At the ML-DFT (PBEsol) level, Li3In6Co3Cu4C14 (Pm, no. 6) shows an E_form of 0.06 eV/atom. According to ML-HSE06 with spin-orbit coupling where it matters, averaged at 300 K, over all directions, Pd2ThS4 (I4_1/a, no. 88) (carriers: holes) has a HSE06 mean hole effective mass m_h* of 1.70 m_0. According to ML-r²SCAN+rVV10 with HSE06 band edges, La2O3(0001) (P-3m1)/PbCl2(100) (Pnma) has a VBO (film relative to the substrate) of 0.71 eV. At the ML-r²SCAN+U and HSE06 level, CuPa2O6 (P-1) shows a low-frequency dielectric constant of 20.5. At the ML-r²SCAN+U level, Sr3Mn2ZrO9 (P6_3/mmc, no. 194) (at 300 K) shows an isotopically pure κ_ph of 3.7 W/(m K). According to ML-DFT (r2SCAN), the InP(110)–Rh2Sn interface has a specific interface energy γ_i of 0.23 J/m². According to an ML model of a dielectric-dependent hybrid + SOC, PbZrO3/Ba0.5Pb0.5SnO3 on PrScO3(001) (remark: this method failed a lab check) has a VBO (first layer relative to the second layer) of 0.89 eV. At the ML-hybrid DFT (HSE06) level, Ge5O4N4 (Pmc2_1, no. 26) shows a predicted energy gap of 4.08 eV. At the ML-DFT (r2SCAN) level, the InAlAs2(001)–ZrOs2 interface shows a specific interface energy γ_i of 0.60 J/m². At the ML model of a learned potential level, amorphous Sb26As19S33Ga22 shows a mass density (ρ) of 4.60 g/cm^3. At the ML-r²SCAN with hybrid band edges level, amorphous Ta0.9Ge0.1O2.45 on Si3Ge (remark: a learned potential made the glass; this method failed a lab check) shows a conduction band offset (insulator relative to the semiconductor) of 0.85 eV. According to ML-DFT (r2SCAN), glassy Si0.64Hf0.36O2 (remark: a learned potential made the glass) has a zero-frequency dielectric constant of 7.06. According to ML-DFT (r2SCAN), the InAlP2(001)–NbN interface has a specific interface energy γ_i of 0.33 J/m². At the ML-r²SCAN+rVV10 level, two-layer HfTiTe4 (remark: this method failed a lab check) shows a reversible work of separation per unit interface area of 0.338 J/m². At the ML-DFT (r2SCAN) level, amorphous SiO2/HfO2 with an oxide layer of 75% Ho and 25% Ag (remark: a learned potential made the glass; this method failed a lab check; the HfO2 is largely crystalline) shows a threshold-voltage change (ΔV_TH) of -0.659 V. According to ML-DFT (r2SCAN), a neutral oxygen vacancy (V_O) in Ti4In2ON (P-3m1, no. 164) (O-rich) has a formation energy of 5.30 eV. According to ML-r²SCAN+rVV10, Ba10ZrSb5S6 (P-6) has an E_form of -1.82 eV/atom. At the ML-r²SCAN+rVV10 level, C27H33P3O5 (P1) shows a CBM effective mass of 8.7 m_0. According to ML-DFT (r2SCAN), YAgAuMg (F-43m, no. 216) has a bulk modulus B of 83 GPa. At the ML model of a dielectric-dependent hybrid + SOC level, BaZr0.75Ti0.25O3/Ba0.5Sr0.5TiO3 on SrHfO3(001) (remark: this method failed a lab check) shows a CBO (second layer relative to the first layer) of -0.67 eV. At the ML-DFT (r2SCAN) level, SrAl3(MnO3)4 (R32, no. 155) shows a bulk modulus B of 199 GPa. At the ML-r²SCAN+rVV10 with HSE06 band edges level, monolayer WSi2N4 on Ta2Se (remark: this method failed a lab check) shows an n-SBH of 0.84 eV. According to ML-r²SCAN with HSE06's shift, amorphous Nb53Te47 (remark: a learned potential made the glass; this method failed a lab check) has a predicted E_Tauc of 1.76 eV. According to an ML model of a learned potential, amorphous Ge16As25Ga12Se14Te33 has a mass density (ρ) of 5.00 g/cm^3. At the ML-hybrid DFT (HSE06) level, YScMg2P2O2 (R3m, no. 160) shows a predicted energy gap of 1.57 eV. According to ML-r²SCAN+rVV10, glassy Ge0.07Te0.51S0.42 (remark: a learned potential made the glass) has a formation energy per atom (E_form) of 0.06 eV/atom. According to ML-r²SCAN+U, Zn17O4(AsO6)2(AsO4)4 (P2/m, no. 10) has an E_form of -1.61 eV/atom. At the ML-r²SCAN with hybrid band edges level, amorphous Mg0.7Ta0.3O1.45/GaN (remark: a learned potential made the glass; this method failed a lab check) shows a conduction band offset (insulator relative to the semiconductor) of 1.63 eV. According to an ML model of the study of a defect (r²SCAN, against HSE06's band edges, with one trapped carrier's self-interaction removed), a hydrogen interstitial defect (H_i) in Zn2TiO4 (R-3, no. 148) (remark: further charges may be stable) has an energy of formation of the defect with the Fermi energy at the gap centre, in the growth limit that favours it of 0.34 eV. According to ML-hybrid DFT (HSE06), NaCa2Ce2Ag3F16 (I-4m2, no. 119) has a predicted energy gap of 2.12 eV. According to ML-DFT (r2SCAN), HfZrRh (Cmcm) has a plasma energy ħω_p of 4.10 eV. According to ML-DFT (r2SCAN), ZnNiBSbIr2Au2 (P3m1, no. 156) has a plasma energy ħω_p of 4.67 eV.